crystal	method	unrelaxed work of separation [J/m²]
single-layer MoSi2N4 in contact with Pd(110)	ML-r²SCAN+rVV10	0.75
monolayer WSi2N4 on Cr(110)	ML-r²SCAN+rVV10	0.98
monolayer ZrNCl on Cu(111)	ML-r²SCAN+rVV10	0.37
single-layer antimonene in contact with IrO2(110)	ML-r²SCAN+rVV10	2.43
single-layer GaTe in contact with Pd(111)	ML-r²SCAN+rVV10	1.44
single-layer WSe2 in contact with Cu(110)	ML-r²SCAN+rVV10	0.89
single-layer SnS2 in contact with NbC(100)	ML-r²SCAN+rVV10	1.09
single-layer phosphorene in contact with PdBi2	ML-r²SCAN+rVV10	0.42
single-layer HfS2 in contact with Zn(0001)	ML-r²SCAN+rVV10	0.47
monolayer SnO on MoSi2(110)	ML-r²SCAN+rVV10	1.30
monolayer ZrSe3 on TiN(100)	ML-r²SCAN+rVV10	1.37
monolayer Sb2Te3 on Rh(100)	ML-r²SCAN+rVV10	3.07
single-layer SnO in contact with Sb(0001)	ML-r²SCAN+rVV10	0.24
monolayer ZrSe3 on ZrC(100)	ML-r²SCAN+rVV10	1.00
single-layer α-In2Se3 (octahedral In down) in contact with ZrN(100)	ML-r²SCAN+rVV10	2.04
single-layer SnSe2 in contact with RuO2(110)	ML-r²SCAN+rVV10	0.38